Calculated results with some random noise added

wurtzite gallium nitride in P6_3mc, #186, vacancy–Si complex (V(N)–Si(Ga))
functional: approximate hybrid DFT (HSE06)
complex binding energy (Si(Ga)^{•} + V(N)^{×} → (Si(Ga)–V(N))^{•}, energy cost of separating the pair): -0.67 eV

bixbyite In2O3 in Ia-3, Ga on In's site next to Ge on In's site
functional: approximate hybrid DFT (HSE06)
complex binding energy (Ga(In)^{×} + Ge(In)^{•} → (Ga(In)–Ge(In))^{•}, energy cost of separating the pair): 0.15 eV

c-boron nitride, H–Mg complex (H(i)–Mg(B))
functional: approximate hybrid DFT (HSE06)
complex binding energy (Mg(B)′ + H(i)′ → (Mg(B)–H(i))′′, energy cost of separating the pair): -0.02 eV

CaF2 in Fm-3m, La on Ca's site next to interstitial F
functional: approximate hybrid DFT (HSE06)
remark: the host may rearrange around La_Ca–F_i(-2); the host may rearrange around La_Ca(-1)
complex binding energy (La(Ca)′ + F(i)′ → (La(Ca)–F(i))′′, energy cost of separating the pair): 0.43 eV

wurtzite AlN in P63mc, Ca on Al's site next to O on N's site
functional: approximate hybrid DFT (HSE06)
complex binding energy (Fermi energy at the valence band edge, energy cost of separating the pair): 0.55 eV

monoclinic hafnia, Ta–Sr complex (Ta(Hf)–Sr(Hf))
functional: approximate hybrid DFT (HSE06)
complex binding energy (Sr(Hf)′′ + Ta(Hf)^{×} → (Sr(Hf)–Ta(Hf))′′, energy cost of separating the pair): 0.08 eV

rutile titanium dioxide, H–H complex (H(i)–H(i))
functional: approximate hybrid DFT (HSE06)
remark: sensitive to the host's soft mode
complex binding energy (Fermi energy at mid-gap, energy cost of separating the pair): 0.02 eV

diamond cubic silicon, C–B complex (C(Si)–B(Si))
functional: approximate hybrid DFT (HSE06)
complex binding energy (neutral pair from neutral constituents, energy cost of separating the pair): -0.12 eV

α-quartz silica in P3_221, #154, Ga–C complex (Ga(Si)–C(O))
functional: approximate hybrid DFT (HSE06)
remark: C_O–Ga_Si can rearrange into a lower defect
complex binding energy (C(O)′ + Ga(Si)′ → (C(O)–Ga(Si))′′, energy cost of separating the pair): -0.8 eV

monoclinic gallium(III) oxide, Hf–Cl complex (Hf(Ga)–Cl(O))
functional: approximate hybrid DFT (HSE06)
complex binding energy (neutral pair from neutral constituents, energy cost of separating the pair): -0.67 eV

rock-salt magnesium oxide, Sc–B complex (Sc(Mg)–B(Mg))
functional: approximate hybrid DFT (HSE06)
remark: B_Mg–Sc_Mg(-2) has rearranged away from the named sites; some electrons of B_Mg(-2) may be the host's own
complex binding energy (B(Mg)′′ + Sc(Mg)^{×} → (B(Mg)–Sc(Mg))′′, energy cost of separating the pair): 1.51 eV

m-zirconium dioxide, Y–F complex (Y(Zr)–F(O))
functional: approximate hybrid DFT (HSE06)
complex binding energy (F(O)^{×} + Y(Zr)′ → (F(O)–Y(Zr))′, energy cost of separating the pair): 0.73 eV

alpha-aluminum oxide, C–C complex (C(O)–C(O))
functional: approximate hybrid DFT (HSE06)
remark: a level of C_O–C_O may be missing
complex binding energy (C(O)′ + C(O)′ → (C(O)–C(O))′′, energy cost of separating the pair): 1.14 eV

cubic yttria, Zr–Zr complex (Zr(Y)–Zr(Y))
functional: approximate hybrid DFT (HSE06)
complex binding energy (Fermi level at the host's own trapped hole's level, energy cost of separating the pair): 0.01 eV

2H-molybdenum disulphide in P6_3/mmc, #194, H–vacancy complex (H(i)–V(S))
functional: approximate hybrid DFT (HSE06)
complex binding energy (neutral pair from neutral constituents, energy cost of separating the pair): 2.04 eV

4H-silicon carbide, Si–B complex (Si(C)–B(C))
functional: approximate hybrid DFT (HSE06)
complex binding energy (B(C)′ + Si(C)^{×} → (B(C)–Si(C))′, energy cost of separating the pair): 0.38 eV